Surrogate-model predictions

ML-predicted HSE06 gives an interstitial Fe atom neighboring a Ge substitutional on Si in 3C-silicon carbide (space group F-43m) a binding energy (positive if they attract) (Ge_Si(0) + Fe_i(+1) → Ge_Si–Fe_i(+1)) of -0.04 eV.

surrogate HSE06 predicts that an interstitial Fe atom neighboring a Ca substitutional on Ga in gallium nitride (remark: shallow levels aren't counted) has a transition level above valence band (+1/0) of 1.49 eV.

ML-predicted r²SCAN predicts that diffusion of interstitial Bi in bixbyite indium(III) oxide (triply positive) has a migration barrier of 1.62 eV.

ML-estimated r²SCAN predicts that diffusion of interstitial Ge in bulk 2H-tungsten disulfide (doubly positive) has a migration barrier of 1.3 eV.

ML-predicted HSE06 predicts that diffusion of interstitial C in θ-aluminum oxide (doubly positive) has a migration barrier of 1.34 eV.

ML-HSE06 gives an interstitial N atom neighboring an interstitial Li atom in cadmium telluride (remark: shallow levels aren't counted) a transition level below conduction band (+1/0) of 1.28 eV.

ML-HSE06 predicts that an interstitial H atom neighboring a Ta substitutional on Zn in zinc telluride has a binding energy (positive if they attract) (Ta_Zn(+1) + H_i(+1) → Ta_Zn–H_i(+2)) of -0.13 eV.

estimated r²SCAN predicts that diffusion of interstitial Au in monoclinic zirconium dioxide (singly positive) has a migration barrier of 2.32 eV.

surrogate HSE06 gives Ge on Al's site next to interstitial Cr in wurtzite AlN (space group P63mc) a binding energy (positive if they attract) (Ge_Al(+1) + Cr_i(+3) → Ge_Al–Cr_i(+4)) of -1.73 eV.

surrogate HSE06 gives the O vacancy neighboring a P substitutional on O in zinc oxide a binding energy (positive if they attract) (P_O(-1) + v_O(+2) → P_O–v_O(+1)) of 1.29 eV.

surrogate HSE06 gives an interstitial Fe atom neighboring a Zr substitutional on Ga in beta-gallium(III) oxide (space group C2/m) a binding energy (positive if they attract) (between neutral defects) of 0.11 eV.

ML-predicted HSE06 predicts that the As vacancy neighboring a Hf substitutional on B in c-boron arsenide has a binding energy (positive if they attract) (Hf_B(+1) + v_As(0) → Hf_B–v_As(+1)) of 1.85 eV.

estimated HSE06 predicts that an interstitial O atom neighboring an I substitutional on N in β-silicon nitride (space group P6_3/m) has a binding energy (positive if they attract) (I_N(+2) + O_i(-2) → I_N–O_i(0)) of 3.51 eV.

surrogate HSE06 gives Ag on Ti's site next to Nb on Ti's site in rutile TiO2 (space group P42/mnm) a binding energy (positive if they attract) (between neutral defects) of 2.72 eV.

ML-estimated HSE06 gives Sb on Si's site next to interstitial vanadium (V, which isn't a vacancy) in diamond cubic Si (space group Fd-3m) a binding energy (positive if they attract) (between neutral defects) of 0.34 eV.

ML-estimated HSE06 gives an Y substitutional on B neighboring a Ca substitutional on B in c-boron nitride a binding energy (positive if they attract) (Ca_B(+1) + Y_B(0) → Ca_B–Y_B(+1)) of 1.47 eV.